Values estimated by a neural network for known or invented materials.

[ML-r2SCAN] MoHf₄O₁₂ (I4/mmm), (301) face: γ_surf = 0.8 J/m2